Estimated by a model fitted to DFT

| Compound | Functional | Remark | Result |
|---|---|---|---|
| Cu2ZnSiS4(110) (Pmn21)/KErS2(10-11) (R-3m) | surrogate r2SCAN+rVV10 | - | work of separation per unit area 0.53 J m⁻² |
| P4/mmm CuAu(001) on P63mc MoN(10-10) | surrogate r2SCAN+rVV10 | - | work of separation per unit area 3.33 J m⁻² |
| PtCoO2(0001) (R-3m)/NaLuS2(0001) (R-3m) | surrogate r2SCAN+rVV10 | this method failed a lab check: work of separation | work of separation per unit area 1.23 J m⁻² |
| Mn3Ga(001) (I4/mmm)/BiVO4(010) (C2/c) | surrogate r2SCAN+rVV10 | this method failed a lab check: work of separation | work of separation per unit area 2.19 J m⁻² |
| Fm-3m Pb(100) on I-4 ZnGa2S4(100) | surrogate r2SCAN+rVV10 | this method failed a lab check: work of separation | work of separation per unit area 0.43 J m⁻² |
| Sr(001)–Nb2C(01−11) interface | surrogate r2SCAN+rVV10 | this method has passed no lab check, and failed one on pairs that react | interface separation energy 1.64 J m⁻² |
| Rh(110) (Fm-3m)/Sc2Si2O7(110) (C2/m) | surrogate r2SCAN+rVV10 | this method failed a lab check: work of separation | work of separation per unit area 1.29 J m⁻² |
| Ti(0001) (P63/mmc)/YSi(010) (Cmcm) | surrogate r2SCAN+rVV10 | - | work of separation per unit area 2.46 J m⁻² |
| Ir3Ge7(110) (Im-3m)/TaRu(101) (P4/mmm) | surrogate r2SCAN+rVV10 | - | work of separation per unit area 3.53 J m⁻² |
| Nb5Te4(110) (I4/m)/HfSi2(001) (Cmcm) | surrogate r2SCAN+rVV10 | - | work of separation per unit area 1.75 J m⁻² |
| HfSi(001) (Pnma)/Sr2Si(100) (Pnma) | surrogate r2SCAN+rVV10 | this method failed a lab check: work of separation | work of separation per unit area 1.17 J m⁻² |
| V3B4(112) (Immm)/Pd2Si(10-10) (P-62m) | surrogate r2SCAN+rVV10 | - | work of separation per unit area 3.32 J m⁻² |
| TiSe(10-10) (P63/mmc)/ScS(100) (Fm-3m) | surrogate r2SCAN+rVV10 | - | work of separation per unit area 0.44 J m⁻² |
| NiGe(011) (Pnma)/SrS(100) (Fm-3m) | surrogate r2SCAN+rVV10 | this method failed a lab check: work of separation | work of separation per unit area 0.64 J m⁻² |
| SrF2(111) (Fm-3m)/AgInSe2(110) (I-42d) | surrogate r2SCAN+rVV10 | - | work of separation per unit area 0.33 J m⁻² |
| Fm-3m Rh(110) on I4/mcm Ta2B(001) | surrogate r2SCAN+rVV10 | - | work of separation per unit area 5.85 J m⁻² |
| LaH2(110) (Fm-3m)/Ca3WO6(001) (P21/c) | surrogate r2SCAN+rVV10 | this method failed a lab check: work of separation | work of separation per unit area 1.25 J m⁻² |
| SiTe2(0001) (P-3m1)/Cu3Sn(001) (Pmmn) | surrogate r2SCAN+rVV10 | - | work of separation per unit area 0.84 J m⁻² |
| Ca3PN(100) (Pm-3m)/BaSe(100) (Fm-3m) | surrogate r2SCAN+rVV10 | - | work of separation per unit area 0.77 J m⁻² |
| WN(0001) (P-6m2)/Ni3P(110) (I-4) | surrogate r2SCAN+rVV10 | - | work of separation per unit area 4.34 J m⁻² |
| Fm-3m NaI(100) on P42/mnm NiF2(100) | surrogate r2SCAN+rVV10 | - | work of separation per unit area 0.54 J m⁻² |
| Ti3O(0001) (P-31c)/TmAu(111) (Pm-3m) | surrogate r2SCAN+rVV10 | - | work of separation per unit area 3.35 J m⁻² |
| C2/c YNbO4(010) on F-43m AlP(110) | surrogate r2SCAN+rVV10 | - | work of separation per unit area 1.05 J m⁻² |
| Fm-3m TaC(100) on P63/mmc Mg(10-10) | surrogate r2SCAN+rVV10 | - | work of separation per unit area 1.55 J m⁻² |
| InGaSb2(100) (P-4m2) [zincblende (110)]/CuGaS2(110) (I-42d) | surrogate r2SCAN+rVV10 | - | work of separation per unit area 0.52 J m⁻² |
| TaAs2(10-1) (C2/m)/Co(0001) (P63/mmc) | surrogate r2SCAN+rVV10 | - | work of separation per unit area 2.49 J m⁻² |
| Ta(110) (Im-3m)/MgAl2Se4(0001) (R-3m) | surrogate r2SCAN+rVV10 | this method failed a lab check: work of separation | work of separation per unit area 0.88 J m⁻² |
| TiN(100) (Fm-3m)/Nb2C(100) (Pnma) | surrogate r2SCAN+rVV10 | - | work of separation per unit area 3.02 J m⁻² |
| Ti3Se4(10-10) (P63/m)/VB2(10-12) (P6/mmm) | surrogate r2SCAN+rVV10 | - | work of separation per unit area 2.13 J m⁻² |
| TaO2(110) (P42/mnm)/Co2Si(101) (Pnma) | surrogate r2SCAN+rVV10 | - | work of separation per unit area 2.16 J m⁻² |
| W(110) (Im-3m)/DyCl3(010) (Cmcm) | surrogate r2SCAN+rVV10 | this method failed a lab check: work of separation | work of separation per unit area 0.73 J m⁻² |
| Fm-3m Rb2Se(110) on Cmc21 ZrGeTe4(010) | surrogate r2SCAN+rVV10 | - | work of separation per unit area 0.35 J m⁻² |